Within ML-r2SCAN+rVV10, amorphous B80Hf20 oxide (remark: a learned potential made the glass) is found to have a ρ of 3.60 g/cm3.